formula & symmetry & theory & predicted E$_{g}$^SOC [eV] \\
\hline
K$_{3}$Na$_{2}$RhO$_{6}$ & C2/m & ML-r2SCAN & 0.00 \\
YRu$_{2}$PtAu$_{4}$ & R$\bar{3}$m & ML-r2SCAN & 0.00 \\
Cs$_{2}$N$_{2}$O$_{4}$ & Pbam & ML-HSE06 & 4.33 \\
LiSbSe4 & P-1 & ML-HSE06 & 1.39 \\